Estimated by a model fitted to DFT

{"compound": "monoclinic Ga₂O₃", "system": "vacancy-beryllium pair (V_Ga–Beᵢ)", "method": "ML-predicted HSE06", "binding energy for neutral defects (positive means attraction) [eV]": 8.58}
{"compound": "monoclinic HfO₂", "space_group": "P2₁/c, monoclinic", "system": "boron-lutetium pair (B_Hf–Lu_Hf)", "method": "ML-predicted HSE06", "binding energy for B_Hf (q = -1) + Lu_Hf (q = -1) ⇌ (B_Hf–Lu_Hf) (q = -2) (positive means attraction) [eV]": 0.16}
{"compound": "corundum (Al₂O₃)", "system": "bromine-hafnium pair (Br_O–Hf_Al)", "method": "surrogate HSE06", "binding energy for Br_O (q = -1) + Hf_Al (q = -1) ⇌ (Br_O–Hf_Al) (q = -2) (positive means attraction) [eV]": 1.55}
{"compound": "3C-SiC", "space_group": "F4̄3m, cubic", "system": "gold-iron pair (Au_C–Feᵢ)", "method": "ML-predicted HSE06", "binding energy for Au_C (q = -1) + Feᵢ (q = +1) ⇌ (Au_C–Feᵢ) (q = 0) (positive means attraction) [eV]": 2.23}
{"compound": "zinc-blende GaAs", "space_group": "F4̄3m, cubic", "system": "vacancy-fluorine pair (V_Ga–Fᵢ)", "method": "ML-predicted HSE06", "remark": "shallow levels aren't counted", "transition level ε(2−/−) measured down from the CBM [eV]": 0.78}
{"compound": "α-GaN", "system": "nickel-tellurium pair (Ni_Ga–Te_N)", "method": "estimated HSE06", "binding energy for Ni_Ga (q = -1) + Te_N (q = +1) ⇌ (Ni_Ga–Te_N) (q = 0) (positive means attraction) [eV]": 1.16}
{"compound": "diamond-cubic Ge", "space_group": "Fd3̄m, cubic", "system": "zinc-potassium pair (Zn_Ge–Kᵢ)", "method": "surrogate HSE06", "binding energy for Fermi energy at the valence band edge (positive means attraction) [eV]": 0.71}
{"compound": "CaF₂", "space_group": "Fm3̄m, cubic", "system": "germanium diffusing interstitially, fluorite-type, doubly negative", "method": "ML-estimated r2SCAN", "migration barrier [eV]": 1.01}
{"compound": "cassiterite (SnO₂)", "system": "fluorine-lithium pair (F_O–Li_Sn)", "method": "ML-predicted HSE06", "binding energy for F_O (q = +1) + Li_Sn (q = -3) ⇌ (F_O–Li_Sn) (q = -2) (positive means attraction) [eV]": 2.03}
{"compound": "sinoite (Si₂N₂O)", "system": "boron-chlorine pair (B_Si–Cl_O)", "method": "ML-estimated HSE06", "remark": "shallow levels aren't counted", "transition level ε(0/+) measured down from the CBM [eV]": 6.44}
{"compound": "C", "space_group": "Fd3̄m, cubic", "system": "arsenic-gold pair (As_C–Au_C)", "method": "ML-HSE06", "remark": "shallow levels aren't counted", "transition level ε(0/+) measured from the VBM [eV]": 0.67}
{"compound": "wurtzite AlN", "space_group": "P63mc", "system": "Fe on Al's site next to W on Al's site", "method": "ML-estimated HSE06", "remark": "shallow levels aren't counted", "transition level ε(2−/−) measured from the VBM [eV]": 5.25}
{"compound": "MgO", "space_group": "Fm-3m", "system": "interstitial H next to interstitial Mn", "method": "ML-predicted HSE06", "binding energy for Hᵢ (q = +1) + Mnᵢ (q = +3) ⇌ (Hᵢ–Mnᵢ) (q = +4) (positive means attraction) [eV]": -0.93}
{"compound": "ordered Hf₀.₅Zr₀.₅O₂", "space_group": "Pc, monoclinic", "system": "lanthanum-scandium pair (La_Hf–Sc_Hf), an ordered alloy", "method": "ML-HSE06", "remark": "shallow levels aren't counted", "transition level ε(2−/0) measured down from the CBM [eV]": 4.3}
{"compound": "rutile GeO₂", "system": "magnesium-antimony pair (Mg_Ge–Sb_Ge)", "method": "ML-predicted HSE06", "remark": "shallow levels aren't counted", "transition level ε(0/+) measured from the VBM [eV]": 0.48}
{"compound": "cubic Sc₂O₃", "system": "arsenic-lanthanum pair (As_O–La_Sc)", "method": "ML-estimated HSE06", "remark": "shallow levels aren't counted", "transition level ε(2+/3+) measured from the VBM [eV]": 2.1}